A fitted model's guesses for possibly hypothetical materials (not simulated directly)

- monoclinic Na₄TeO₅ in C2/c: ML-DFT-r2SCAN electron band mass 0.47 m0